Machine-learning estimates for real and hypothetical materials (not simulated directly):

Calculations on Tl (0001) on BaO (001) with ML-r2SCAN+rVV10 (remark: this method failed a lab check) yield a work of separation of 0.53 J/m².